Crystal, Space group, Functional, Birefringence value (Δn) at λ = 589 nm
CdCuNi₁₄O₁₆, P4/mmm, ML-r2SCAN shifted to the HSE06 gap, 0.09
CuS₃Sb, C2/m, ML-r2SCAN+rVV10 shifted to the HSE06 gap, 0.9